Properties predicted by machine learning for known or invented materials.

ML-HSE run on hexagonal Hf4SnC3 (P63/mmc) finished: predicted band gap = 0.00 eV
ML-r²SCAN+rVV10 run on monolayer PtTe2 on Au(100) finished: unrelaxed work of separation = 1.06 J/m²